Machine-learning estimates, not calculations

## P63/mmc Tc(0001) on P21 HfZrO4(001) [ferroelectric hafnia (100)]
estimated r2SCAN+rVV10 results
remark: this method failed a lab check: work of separation
separation work: 1.9 J/m^2

## cubic Cr(110)/cubic LaS(100) interface
estimated r2SCAN+rVV10 results
separation work: 1.8 J/m^2